Properties predicted by machine learning

ML-r2SCAN+rVV10 predicts that rhombohedral perovskite PrAlO3(10-14)/tetragonal AgGaS2(110) (remark: this method failed a lab check) has a work of separation per unit area of 1.23 J/m².